1. Ta2Sc2Ca3BaO12 (111) (Pn-3): ML-r2SCAN ionization energy 4.97 eV
2. MgB2S4 (010) (P21/c): ML-r2SCAN+rVV10 ionization energy 6.22 eV
3. Pb5V3Al2O15F5 (100) (Cmc21): ML-r2SCAN+rVV10 ionization energy 6.88 eV
4. CaZrS3 (I4/mcm), (110) surface: ML-r2SCAN ionization energy 5.91 eV